| Compound | Symmetry | System | Method | Remark | Result |
|---|---|---|---|---|---|
| trigonal Li₂SrCs₂SbN | P312, #149 | - | ML-r2SCAN+rVV10 | - | formation energy from the elements -0.6 eV/atom |
| Ba2Ta15O32 | R-3 | (10-11) surface | ML-r2SCAN | - | surface energy γ 1.2 J/m² |
| TaMoN(001)/rhombohedral In₂O₃(0001) | - | - | ML-r2SCAN+rVV10 with HSE06 band edges | this method failed a lab check | Schottky barrier Φ_n -0.6 eV |
| junction between β-Al₀.₇₅In₀.₂₅GaO₃ and β-AlGaO₃, coherently strained to (010)-oriented β-AlIn₀.₅Ga₀.₅O₃ | - | - | an ML model of a dielectric-dependent hybrid+SOC | this method failed a lab check | VBM of the first layer relative to the second layer 0.0 eV |
| RbK2ZrF7 | P-42m | - | ML-r2SCAN | - | electron effective mass m* 0.9 m₀ |
| In0.3125Al0.6875P/Al0.5625Ga0.4375As on GaAs(001) | - | - | ML-HSE06+SOC | this method failed a lab check | VBM of the first layer relative to the second layer -0.5 eV |
| monoclinic Ti₂Al₂O₇ | C2/c, #15 | Ga(Al), under the most favorable growth conditions for the defect | ML-r2SCAN with HSE06 band edges | further charges may be stable | ΔH_f (E_F = E_VBM + E_g/2) 0.2 eV |
| orthorhombic Pd₂Ba₃P₂ | Immm, #71 | - | ML-r2SCAN+rVV10 | - | predicted band gap 0.0 eV |
| 2L-ZrNbTe₄ | - | - | ML-r2SCAN+rVV10 | this method failed a lab check | work of separation W_sep 0.36 J/m² |
| orthorhombic YKC₃ | Pmmn, #59 | V(C)⁰, carbon chemical potential at its upper limit | ML-r2SCAN | - | E_form 1.8 eV |
| monoclinic HgCu₂PSeS₃ | Cm, #8 | Sm(Hg), under the most favorable growth conditions for the defect | ML-r2SCAN with HSE06 band edges | further charges may be stable | ΔH_f (E_F = E_VBM + E_g/2) 1.4 eV |
| orthorhombic Pt₄MgY₂Ge₃(1 1 1) surface | Pmc2₁, #26 | - | ML-r2SCAN | - | vacuum work function 4.0 eV |
| V5C2 | C2/c | C and V on each other's sites, charge: 0 | ML-r2SCAN | - | formation energy of a close antisite pair 7.8 eV |
| PtSi on diamond(110) | - | - | ML-r2SCAN | - | specific interfacial energy 3.9 J/m² |
| FrTaO3 | Pm-3m | (211) surface | ML-r2SCAN | - | surface energy γ 0.6 J/m² |
| orthorhombic C₂₁H₁₉P | Pmc2₁, #26 | - | ML-r2SCAN | - | hole effective mass 8 m₀ |